## As3O9Sc2Y [R-3, no. 148]
ML-r2SCAN+rVV10 results
ΔHf: -2.58 eV per atom

## P4/nmm SrHCl(001)/R-3c LaAlO3(10-14) junction
ML-r2SCAN+rVV10 with HSE06 band edges results
VBO (SrHCl relative to LaAlO3): 0.84 eV